Machine-learning estimates, not calculations

[ML-r2SCAN+rVV10] film of CoSi (100) (P2₁3) on Cs₂HgO₂ (110) (I4/mmm) (remark: this method failed a lab check: work of separation): work of interfacial separation = 1.11 J m-2